Formula & Space group & Case & Theory & Remark & Result \\
\hline
Rh(111)/ZnO(10−10) interface & - & - & ML-r²SCAN+rVV10 with HSE06 band edges & - & Schottky barrier Φ$_{n}$ 0.47 eV \\
LaBiCu2O2Se2 & P4mm & Zn on Cu's site, in the growth that favours it most & ML-r²SCAN with HSE06 band edges & further charges may be stable & formation energy ΔE$_{f}$ with the Fermi level at the center of the bandgap 0.90 eV \\
glassy K-Si-Hf-O-N (cation ratio K:Si:Hf = 67:21:12, N/(N+O) = 0.07) & - & - & ML-r²SCAN+rVV10 & a learned potential made the glass & Young's modulus of elasticity 38.7 GPa \\
Y4PtTeS2 & P2/m & (10-1) surface & ML-r2SCAN & - & workfunction 3.06 eV \\